compound  space group  theory  interband ε2 (3 eV)
CuNi8Y3  R3m  ML-DFT-r2SCAN  11.9
IrMg2Zn  Cmcm  ML-DFT-r2SCAN  12.6